Q: What does ML-r2SCAN give for a ScSe contact on H-terminated diamond(111)?
A: The interface energy E_int is -0.66 J/m².

Task: estimate the ML-r2SCAN+rVV10 result for t-ZrO2(001)/rhombohedral Ga2O3(01-12), lattice match 2 (remark: this method failed a lab check).
Answer: interface separation energy 2.67 J/m²

Q: What does ML-r2SCAN give for the crystalline V3Ru–a-HfO2 interface (remark: a learned potential made the glass; this method failed a lab check)?
A: The effective workfunction Φ_eff is 3.93 eV.

Q: What does ML-HSE06 + SOC give for the Si0.21875Ge0.75Sn0.03125/Ge0.5Si0.5 interface, pseudomorphic on Si(001) (remark: this method failed a lab check)?
A: The ΔEv (Si0.21875Ge0.75Sn0.03125 relative to Si0.5Ge0.5) is 0.38 eV.

Task: estimate the ML-r2SCAN result for Sr10TiRu4O20 [I4/mmm].
Answer: estimated energy gap 0.00 eV

Q: What does ML-r2SCAN+rVV10 give for a bilayer of As2ClBr (remark: this method failed a lab check)?
A: The separation work is 0.220 J/m².

Q: What does ML-r2SCAN give for Ac7Mg8Sb16Pd [P4]?
A: The bulk elastic modulus is 51.0 GPa.

Q: What does ML-HSE06 + SOC give for In0.4375Al0.5625As0.5625Sb0.4375/In0.4375Al0.5625As0.4375Sb0.5625 on InP(001) (remark: this method failed a lab check)?
A: The ΔEv (In0.4375Al0.5625As0.5625Sb0.4375 relative to In0.4375Al0.5625As0.4375Sb0.5625) is -0.13 eV.

Q: What does ML-r2SCAN give for Ti2ReGe6 [C222]?
A: The G is 110 GPa.

Task: estimate the ML-r2SCAN result for amorphous Ti52Hf42Zr6 oxide (remark: a learned potential made the glass).
Answer: low-frequency dielectric constant 24.3

Task: estimate the ML-r2SCAN result for URuSi [P-3m1].
Answer: estimated energy gap 0.00 eV

Task: estimate the ML-r2SCAN result for AlZr6N4 [Cmcm].
Answer: bulk resistivity at room temperature 64 μΩ·cm

Q: What does ML-r2SCAN give for the (10-10) surface plane of LiY3Pt2 [P-3m1]?
A: The WF is 2.89 eV.

Q: What does ML-r2SCAN give for Na4NbGeO5 [C2/c] (remark: without LO-TO splitting)?
A: The maximum zone-center phonon frequency (no LO-TO splitting) is 769 1/cm.

Task: estimate the ML-r2SCAN with HSE06's shift result for a-Si–Hf–Sc–O–N (18 at.% Si, 11.8 at.% Hf, 4.9 at.% Sc, 62 at.% O and 3.3 at.% N) (remark: a learned potential made the glass; this method failed a lab check).
Answer: estimated Tauc band gap 5.42 eV

Task: estimate the ML-r2SCAN result for Pt and Rh on each other's sites in RhPtIn2 [P4/mmm] (charge: 0).
Answer: energy required to interchange two atoms on nearby lattice sites 0.09 eV